Machine-learning estimates, not calculations

LiI(110) covered by Cu2CdSiTe4(103) / estimated r²SCAN+rVV10 / separation work 0.3 J m⁻²
Pb(111)–HfO2(−111) (baddeleyite structure) interface / estimated r²SCAN+rVV10 (remark: this method failed a lab check: a work of adhesion's change between two substrates) / ideal work of separation (W_sep) 0.5 J m⁻²
Fm-3m Al(110) on Fm-3m MgS(100) / estimated r²SCAN+rVV10 (remark: this method failed a lab check: work of separation) / separation work 0.4 J m⁻²
MgPd(111) covered by CuS(0001) / estimated r²SCAN+rVV10 / separation work 2 J m⁻²
Hf3Al3C5(0001) covered by NbB(001) / estimated r²SCAN+rVV10 / separation work 3.2 J m⁻²
Cu(110) covered by Re(10-10) / estimated r²SCAN+rVV10 / separation work 3.7 J m⁻²
PbTi3O7(100) covered by ZrGe(001) / estimated r²SCAN+rVV10 (remark: this method failed a lab check: work of separation) / separation work 1.3 J m⁻²
Ta2C(01-11) covered by Ti3Se4(11-20) / estimated r²SCAN+rVV10 / separation work 1.6 J m⁻²
trigonal La2O3(0001) covered by MnIr(101) / estimated r²SCAN+rVV10 (remark: this method failed a lab check: work of separation) / separation work 1.5 J m⁻²
Pt(001) on Sn-ended Zr2SnC(0001) (211 MAX structure) / estimated r²SCAN+rVV10 (remark: this method has passed no lab check, and failed one on pairs that react) / ideal work of separation (W_sep) 4.2 J m⁻²
MoP(10-10) covered by In(101) / estimated r²SCAN+rVV10 / separation work 1.4 J m⁻²
Mo(110)–TiSi2(111) (C54 structure) interface / estimated r²SCAN+rVV10 (remark: this method has passed no lab check, and failed one on pairs that react) / ideal work of separation (W_sep) 3.8 J m⁻²